NbBaCsS4 (P2_1/m), V_Ba migration, ion charge: 1, path: the easiest | ML-r2SCAN on a learned potential's paths | migration barrier 0.94 eV